According to ML-r2SCAN with HSE06 band edges, N_{S} in Cu2AlBS4 (space group I-4, #82) (at the chemical potential limit most favorable to the defect) (remark: further charges may be stable) has a formation energy for E_F in the middle of the band gap of 2.2 eV.

At the ML-r2SCAN with HSE06 band edges level, Vac_{Cu} in CuSbSe2 (space group Pnma, #62) (at the chemical potential limit most favorable to the defect) (remark: further charges may be stable) shows a formation energy for E_F in the middle of the band gap of 0.0 eV.

According to ML-r2SCAN+rVV10 with HSE06 band edges, Ag vacancy in Be6In6Ag3Te12PS3 (space group P1) (in the growth that favours it most) (remark: further charges may be stable) has a formation energy for E_F in the middle of the band gap of 0.1 eV.

At the ML-r2SCAN with HSE06 band edges level, Ag_{In} in Ba2InO3F (space group P4/nmm, #129) (at the chemical potential limit most favorable to the defect) (remark: further charges may be stable) shows a formation energy for E_F in the middle of the band gap of 0.7 eV.

At the ML-r2SCAN+rVV10 with HSE06 band edges level, Vac_{S} in Cs2Cu2SnS4 (space group Fddd, #70) (at the chemical potential limit most favorable to the defect) (remark: further charges may be stable) shows a formation energy for E_F in the middle of the band gap of 1.1 eV.

At the ML model of the study of a defect (r2SCAN, against HSE06's band edges) level, Cu_{i} in RbBaBi (space group P4/nmm, #129) (remark: further charges may be stable) shows a ΔE_f of the defect at midgap under optimal growth conditions for its formation of 0.9 eV.

According to ML-r2SCAN with HSE06 band edges, Ni_{i} in CaZnSeS (space group P3m1, #156) (at the chemical potential limit most favorable to the defect) (remark: further charges may be stable) has a formation energy for E_F in the middle of the band gap of 1.3 eV.

According to ML-r2SCAN with HSE06 band edges, Vac_{Cr} in AgCr5S8 (space group Cm, #8) (at the chemical potential limit most favorable to the defect) (remark: further charges may be stable) has a formation energy for E_F in the middle of the band gap of 1.4 eV.

At the ML-r2SCAN with HSE06 band edges level, Ba_{Ge} in Ba4Sc4GeO12 (space group P6_3/mmc, #194) (at the chemical potential limit most favorable to the defect) (remark: further charges may be stable) shows a formation energy for E_F in the middle of the band gap of 3.7 eV.

At the ML model of the study of a defect (r2SCAN, against HSE06's band edges) level, I_{i} in Al2O3 (space group C2/m, #12) (remark: further charges may be stable) shows a ΔE_f of the defect at midgap under optimal growth conditions for its formation of 8.7 eV.

At the ML-r2SCAN with HSE06 band edges level, O_{P} in Ca3P2 (space group Ia-3, #206) (at the chemical potential limit most favorable to the defect) (remark: further charges may be stable) shows a formation energy for E_F in the middle of the band gap of 1.4 eV.

According to ML-r2SCAN with HSE06 band edges, Vac_{Te} in KLiMgTe2 (space group P3m1, #156) (at the chemical potential limit most favorable to the defect) (remark: further charges may be stable) has a formation energy for E_F in the middle of the band gap of 1.0 eV.

According to ML-r2SCAN with HSE06 band edges, O_{C} in Mg2C3 (space group C2/m, #12) (at the chemical potential limit most favorable to the defect) (remark: further charges may be stable) has a formation energy for E_F in the middle of the band gap of 2.4 eV.

At the ML model of the study of a defect (r2SCAN+rVV10, against HSE06's band edges, with one trapped carrier's self-interaction removed) level, La_{Ca} in CaGeF6 (space group R-3, #148) (remark: further charges may be stable) shows a ΔE_f of the defect at midgap under optimal growth conditions for its formation of -0.5 eV.

According to ML-r2SCAN with HSE06 band edges, Li_{Sr} in Sr2TmNbO6 (space group Fm-3m, #225) (at the chemical potential limit most favorable to the defect) (remark: further charges may be stable) has a formation energy for E_F in the middle of the band gap of 0.7 eV.

According to ML-r2SCAN with HSE06 band edges, C_{O} in Cu2AgGaO4 (space group P-3m1, #164) (at the chemical potential limit most favorable to the defect) (remark: further charges may be stable) has a formation energy for E_F in the middle of the band gap of 7.4 eV.

At the ML-r2SCAN with HSE06 band edges level, Tm_{Dy} in Dy3ONSe2 (space group C2/m, #12) (at the chemical potential limit most favorable to the defect) (remark: further charges may be stable) shows a formation energy for E_F in the middle of the band gap of 0.2 eV.

According to ML-r2SCAN with HSE06 band edges, Cl_{O} in Ge3TiO8 (space group P-1, #2) (at the chemical potential limit most favorable to the defect) (remark: further charges may be stable) has a formation energy for E_F in the middle of the band gap of 1.9 eV.

According to ML-r2SCAN with HSE06 band edges, Hf_{i} in ordered Hf0.25Zr0.75O2 (space group Immm, #71) (at the chemical potential limit most favorable to the defect) (remark: further charges may be stable) has a formation energy for E_F in the middle of the band gap of -1.3 eV.

According to ML-r2SCAN with HSE06 band edges, Cl_{O} in Ca2TiO4 (space group Pnma, #62) (at the chemical potential limit most favorable to the defect) (remark: further charges may be stable) has a formation energy for E_F in the middle of the band gap of 0.4 eV.

According to ML-r2SCAN+rVV10 with HSE06 band edges, F_{Se} in HgSe (space group P3_221, #154) (at the chemical potential limit most favorable to the defect) (remark: further charges may be stable) has a formation energy for E_F in the middle of the band gap of 0.8 eV.

According to ML-r2SCAN with HSE06 band edges, Se on Te's site in In6Cu2Te3Au4Se9 (space group C2) (in the growth that favours it most) (remark: further charges may be stable) has a formation energy for E_F in the middle of the band gap of -0.1 eV.

At the ML-r2SCAN+rVV10 with HSE06 band edges level, Li_{Ca} in Ca2SiSe4 (space group Pnma, #62) (at the chemical potential limit most favorable to the defect) (remark: further charges may be stable) shows a formation energy for E_F in the middle of the band gap of -0.1 eV.

At the ML model of the study of a defect (r2SCAN+rVV10, against HSE06's band edges) level, Hg_{i} in ordered Na4.5Li1.5SrAg2Mo9Se14 (space group R-3, #148) (remark: further charges may be stable) shows a ΔE_f of the defect at midgap under optimal growth conditions for its formation of 1.9 eV.